ML-r2SCAN meta-GGA gives a (10-1) slab of NiPd2Pt (C2/m, no. 12) a surface formation energy of 1.76 J m⁻².
ML-r2SCAN+rVV10 gives amorphous Ge24Si23S30Se23 (remark: a learned potential made the glass) a Young modulus of 23.6 GPa.
ML-RPBE predicts that a (0001) slab of Hf3VC2Sb2 (P3m1, no. 156) has a ΔE_N (RPBE) of -1.24 eV.
ML-r2SCAN+rVV10 with HSE06 band edges predicts that cubic KZnF3(110) on a tetragonal CuGaSe2(110) substrate, fit 2 has a valence-band offset (film minus the substrate) of -4.06 eV.
ML-RPBE predicts that the (10-11) surface of YCu5 (P6/mmm) has a ΔE_H (RPBE) of -0.41 eV.
ML-r2SCAN meta-GGA gives a (10-1) slab of ZnAl4Te7 (P2_1, no. 4) an E_vac − E_VBM of 5.50 eV.
ML-r2SCAN+rVV10 with HSE06 band edges gives a substitutional Ga impurity at the Si site in SiSeS (Cmmm, no. 65) (remark: further charges may be stable) a (0/1-) acceptor level above the valence band of 0.90 eV.
ML-r2SCAN+rVV10 with HSE06 band edges predicts that 1L GeS in contact with VS2 (remark: this method failed a lab check) has an n-type Schottky barrier of 2.09 eV.
ML-r2SCAN meta-GGA predicts that LiSi3N4 (Cm, no. 8) has an electronic dielectric permittivity ε_el (r2SCAN meta-GGA) of 4.30.
ML-r2SCAN meta-GGA predicts that Ca(O2)Cl (C2/m) has a ΔH_f of -1.72 eV atom⁻¹.
ML-r2SCAN meta-GGA predicts that Ba3Au3Zn (Imm2, no. 44) (remark: without LO-TO splitting) has an ω_max(Γ) of 144 cm⁻¹.
ML-r2SCAN+rVV10 gives a stack of two TiIrS4 monolayers (remark: this method failed a lab check) a work of adhesion (W_ad) of 0.376 J m⁻².